compound, symmetry, theory, longitudinal sound speed [km/s]
NpI3, Cmcm, ML-r2SCAN+rVV10, 2.35